| compound | space group | case | theory | remark | result |
|---|---|---|---|---|---|
| a-B0.8Si0.2Ox | - | - | ML-r2SCAN with HSE06's shift | a learned potential made the glass; this method failed a lab check | predicted E_Tauc 8.07 eV |
| β-AlIn0.25Ga0.75O3/β-In0.25Ga1.75O3 on β-Al1.5Ga0.5O3(010) | - | - | an ML model of a dielectric-dependent hybrid + SOC | this method failed a lab check | conduction band discontinuity ΔEc (positive if higher in β-In0.25Ga1.75O3) -0.91 eV |
| YAg4Al8 | I4/mmm | - | ML-r²SCAN | - | E_f -0.19 eV per atom |
| junction between La0.5Y0.5ScO3 and LaAl0.5Sc0.5O3, pseudomorphic on SrTiO3(001) | - | - | an ML model of a dielectric-dependent hybrid + SOC | this method failed a lab check | conduction band discontinuity ΔEc (positive if higher in LaAl0.5Sc0.5O3) -0.06 eV |
| tetragonal Mo3 Ta4 Tc1 | I4/mmm | (101) facet | ML-r²SCAN | - | γ_surf 3.33 J/m^2 |
| orthorhombic Hf1 Sn2 | Cmcm | (010) facet | ML-r²SCAN | - | γ_surf 0.88 J/m^2 |
| tetragonal Ga1 Mg9 Sn2 | P4/mmm | - | ML-r²SCAN | - | ρ(300 K) 10.9 μΩ·cm |
| Fe3Sn on β-Ga2O3(100) | - | - | ML-r²SCAN | - | interfacial energy 2.16 J/m^2 |
| Co3Ca on ZrO2 | - | - | ML-r²SCAN | a learned potential made the glass | work of adhesion Wad for rigid separation 2.62 J/m^2 |
| amorphous hafnium zirconium aluminum silicon oxynitride (Hf0.48Zr0.21Al0.16Si0.15O1.62N0.2) | - | - | ML-r²SCAN | a learned potential made the glass | static dielectric constant ε0 16.6 |
| tetragonal O24 Ra8 Sn1 Zr7 | I4/mmm | - | ML-HSE | - | predicted VBM–CBM gap 4.96 eV |
| amorphous silicon titanium oxynitride (Si0.69Ti0.31O1.455N0.364) | - | - | ML-HSE | a learned potential made the glass | predicted energy gap including band tails 3.25 eV |